BaMg2P2 (10-11) [P-3m1]/ScNiSb (110) [F-43m] junction
functional: ML-r2SCAN+rVV10 with HSE06 band edges
E_v(BaMg2P2) - E_v(ScNiSb): -1.4 eV

Pm-3m PbTiO3(100) on R-3m KDyS2(10-14)
functional: ML-r2SCAN+rVV10 with HSE06 band edges
remark: 4f levels left out
E_v(PbTiO3) - E_v(KDyS2): -1.0 eV

AlInAs2 (112) [P-4m2] [zincblende (110)]/ZnS (10-10) [P63mc] junction
functional: ML-r2SCAN+rVV10 with HSE06 band edges
E_v(AlInAs2) - E_v(ZnS): 1.3 eV

CuCrO2 (11-20) [R-3m]/Ge2ON2 (110) [Cmc21] junction
functional: ML-r2SCAN+rVV10 with HSE06 band edges
E_v(CuCrO2) - E_v(Ge2ON2): 1.7 eV